ML estimates (not first-principles results).

| formula | symmetry | system | theory | remark | result |
|---|---|---|---|---|---|
| LaPbP3 | P21/c | - | ML-r²SCAN | - | hole mass 0.54 m_e |
| Ba2Zn3FeNi18Ru2 | I4/mmm | - | ML-r²SCAN | - | plasma frequency 2.81 eV |
| MoO(P2O7) | P21/c | O vacancy (VO) | ML-DD-RSH-CAM | further charges may be stable | transition level above valence band (+1/0) 4.07 eV |
| Y4RuPt6Ge6 | Im-3m | - | ML-r²SCAN | - | bulk modulus 152 GPa |